ML-DFT-r2SCAN gives orthorhombic Zr2Ag5Co5 [Pmmm] a CIELAB lightness L* of 81. ML-r²SCAN shifted to the HSE06 gap predicts that Li8Lu7AsC16O48 [C2/c] has a double refraction at long wavelengths of 0.13. ML-r²SCAN+rVV10 shifted to the HSE06 gap predicts that triclinic CsCu2ReCl8 [P-1] has a direct-transition absorption onset at α = 1 × 10⁴ cm⁻¹ of 1.0 eV. ML-DFT-r2SCAN gives tetragonal Ba2Au4ZnGe3 [P-4m2] a lowest unscreened intraband plasma energy over electric-field directions of 3.5 eV. ML-r²SCAN+U gives tetragonal CoNb2O6 [P42/mnm] a vibrational energy at 0 K of 67 meV per atom. ML-DFT-r2SCAN predicts that Ca4Ag3Pt2 [P-3m1] has a −Re(ε)/Im(ε) at a wavelength of 633 nm of 0.8. ML-DFT-r2SCAN predicts that Li6NiB4O10 [P-1] has a predicted volume deformation potential of the minimum direct band gap of -1.0 eV. ML-DFT-r2SCAN predicts that orthorhombic YScS3 [Pnma] has a theoretical minimum κL of 0.9 W m-1 K-1. ML-r²SCAN+U gives orthorhombic Mn3V2O8 [Pmn21] a volume magnetization μ0M of 0.00 T. ML-DFT-r2SCAN predicts that monoclinic CuScTeS [P21] has an elastic constant C44 of 32 GPa. ML-DFT-r2SCAN predicts that rhombohedral La2Co2Zn15 [R-3m] has a width of the hyperbolic region of 0.00 eV. ML-DFT-r2SCAN gives rhombohedral KNaMg2P2 [R3] a phonon free energy at 50 K of 37 meV per atom. ML-DFT-r2SCAN gives rhombohedral ordered CuIn1.5Al0.5 [R3m] a reflectivity (550 nm) of 75 %. ML-r²SCAN+rVV10 gives triclinic C12H10Br2N2Zn [P-1] a Poisson's coefficient ν of 0.32. ML-DFT-r2SCAN gives Sc3Nb2BaB8Mg [P3m1] a net magnetization of 0.00 μB/atom. ML-r²SCAN+rVV10 gives Ba7Ta6AsS7 [Pnnm] an elastic constant C12 of 36 GPa.